# A fitted model's guesses for known or invented materials (not calculations)

Calculations on NiCo2V2YSb3 [Imm2, No. 44] with ML-r2SCAN yield a shear modulus of 69 GPa.
With ML-r2SCAN+rVV10, we obtain for amorphous Si54Zn32Hf14 oxide (remark: a learned potential made the glass) a density (d) of 4.15 g/cc.
With ML-HSE06, we obtain for Na4GeIrO6 [I-42d, No. 122] a predicted band gap of 1.89 eV.
With ML-r2SCAN+rVV10 with HSE06 band edges, we obtain for monolayer Bi2Te3 on ZrC(100) (remark: this method failed a lab check) an n-type SBH of -0.75 eV.
With ML-r2SCAN, we obtain for the (22-1) facet of FeNbO4 (iron orthoniobate) [P2/c, No. 13] a surface formation energy of 0.95 J/m^2.
With ML-r2SCAN, we obtain for ScPd in contact with Si(100) an areal energy density of the interface of 0.23 J/m^2.
Calculations on CuLa2CsSeS3 [Cmcm, No. 63] with ML-r2SCAN+rVV10 yield a conduction-band effective mass of 0.74 m₀.
With ML-r2SCAN, we obtain for the (100) facet of In2Pd6Cu [P4_2/mnm, No. 136] an electron work function of 4.54 eV.
With ML-r2SCAN+rVV10, we obtain for NTe2 [C2/m] a predicted band gap of 0.00 eV.
With ML-r2SCAN, we obtain for Ca2C12As [P-3m1] a compression modulus of 125 GPa.
With ML-HSE06 + spin-orbit coupling, we obtain for the junction between GaAs and Al0.875Ga0.125As0.875Sb0.125, coherently strained to (110)-oriented GaP (remark: this method failed a lab check) a ΔEv (GaAs relative to Al0.875Ga0.125As0.875Sb0.125) of 0.23 eV.
Calculations on Zr-Hf-La-O-N glass (cation ratio Zr:Hf:La = 54:33:13, N/(N+O) = 0.4) with ML-r2SCAN (remark: a learned potential made the glass) yield a static k value of 26.7.
With ML-r2SCAN, we obtain for AgZnLa [Fmmm, No. 69] a compression modulus of 62 GPa.
Calculations on MnNiZnF6 [P-31c, No. 163] with ML-r2SCAN+U (remark: without LO-TO splitting) yield a highest Γ-point phonon frequency of 492 1/cm.
With ML-r2SCAN, we obtain for Sn3ZrSc5 [P6_3/mcm, No. 193] a ΔHf of -0.65 eV per atom.
With ML-r2SCAN, we obtain for the (102) facet of Ga6NiBa [P4/mmm, No. 123] an electron work function of 3.72 eV.